# Output of a DFT surrogate for possibly hypothetical materials (not first-principles results)

With ML-r2SCAN, we obtain for Al6Ga2Sr (P4/mmm, no. 123) a bulk modulus of 67 GPa. With ML-r2SCAN, we obtain for Mg2Cu3(AsO4)3(OH)·6H2O (P63, no. 173) a bulk modulus of 65 GPa. Calculations on C10H14O2 (P21/c, no. 14) with ML-r2SCAN yield a bulk modulus of 11.5 GPa. With ML-r2SCAN+rVV10, we obtain for Ag2GaAlPu2S8 (I-4, no. 82) a bulk modulus of 64 GPa. With ML-r2SCAN+rVV10, we obtain for BiSe (P21/m, no. 11) a bulk modulus of 32.8 GPa. With ML-r2SCAN+rVV10, we obtain for Cs2PoCl6 (Fm-3m, no. 225) a bulk modulus of 15.7 GPa. With ML-r2SCAN+rVV10, we obtain for SnGd6Ge2I6 (P-3m1, no. 164) a bulk modulus of 25.8 GPa. Calculations on InLa4CdSe8 (F-43m, no. 216) with ML-r2SCAN yield a bulk modulus of 49.7 GPa.